# Machine-learning estimates for possibly hypothetical materials (not calculations)

At the ML-r²SCAN with HSE06 band edges level, H at an interstitial site in AsCu$_{4}$KS$_{4}$ (space group P2$_{1}$, No. 4) (at the chemical potential limit most favorable to the defect) (remark: further charges may be stable) shows a formation energy (E$_{F}$ = E$_{g}$/2) of 1.57 eV.
At the ML-HSE06 hybrid DFT level, the AlCaHO$_{3}$Sr(20-1) surface (space group Cc, No. 9) (from the bulk band edges) shows an ionisation energy of 5.96 eV.